Rough figures, taken from calculations and perturbed at random

Task: estimate the approximate HSE06 result for a complex of Se in place of one Si atom and a Se atom occupying a Si site in Si-I.
Answer: +2/+1 level, VBM-referenced 0.5 eV

Task: estimate the approximate HSE06 result for the 1NN complex of one B atom in place of a host Si atom with the Mg_Si substitutional defect in quartz (SiO2) (P3221) (remark: B_Si–Mg_Si(-3) may not be converged).
Answer: (-2/-3) level measured from the valence band maximum 5.06 eV